These calculated values have been blurred a little, so none is exact.

For a system consisting of cadmium sitting on gallium or indium sites where the In₀.₂₅Ga₀.₇₅N layer meets the underlying GaN(0001) (impurity sheet density 2.85×10¹⁴ cm⁻²) (remark: a nearly equal site gives another shift), the approximate DFT-HSE06 segregation energy (from the interior of GaN) is -0.27 eV.
Estimated binding energy (positive if they attract) (between neutral defects) for a complex of tantalum incorporated on the molybdenum sublattice and a vacancy on the molybdenum sublattice in molybdenite (MoS₂) (P6₃/mmc) (approximate DFT-HSE06): about 0.49 eV.
Approximate DFT-HSE06 predicts the binding energy (positive if they attract) (between neutral defects) for a complex of a vacancy on the silicon sublattice and a vacancy on the silicon sublattice in 4H-SiC (remark: v_Si–v_Si(0) can rearrange into a lower defect; v_Si can rearrange into a lower defect) to be about 0.7 eV.
With exchange and correlation described by approximate DFT-HSE06, the binding energy (positive if they attract) (between neutral defects) for As on N's site next to Cd on Ga's site in wurtzite GaN (P63mc) (remark: As_N–Cd_Ga can rearrange into a lower defect) is about 1.00 eV.
Based on approximate DFT-r2SCAN, the energy relative to the main interface site (as an interstitial, in the interior of In0.5Al0.5As) for Cl as an interstitial at the interface of In0.5Al0.5As on In0.5Ga0.5As(001) (1.44×10¹⁴ per cm²) is estimated at about 0.0 eV.
The electron barrier from the lower sheet into the upper that approximate r2SCAN+rVV10 with HSE06 band edges assigns to 1L-GeI₂/1L-MoTe₂ is 0.08 eV.
If you need the metastable transition level below conduction band (-1/-2) for N on O's site next to interstitial Cu in alpha-Al2O3 (R-3c) (remark: the host may rearrange around N_O–Cu_i(-2)), approximate DFT-HSE06 gives 1.0 eV.
In the approximate HSE06 (Ansatz, unrelaxed) description of the Ga-doped a-Ni₀.₅₀Si₀.₅₀/Si contact (sample 4, dopant on Si site 3 in plane 2, with 4 Si neighbors), the segregation energy from the bulk is about -0.16 eV.
Here the binding energy (positive if they attract) (between neutral defects) for a complex of niobium incorporated on the zirconium sublattice and yttrium incorporated on the zirconium sublattice in monoclinic ZrO₂ is given by approximate DFT-HSE06 as 3.2 eV.
With exchange and correlation described by approximate HSE06 + SOC, the electron barrier from the first layer into the second for the InP/In₀.₆₂₅Al₀.₃₇₅As₀.₈₁₂₅P₀.₁₈₇₅ interface, pseudomorphic on InP(001) is about -0.02 eV.
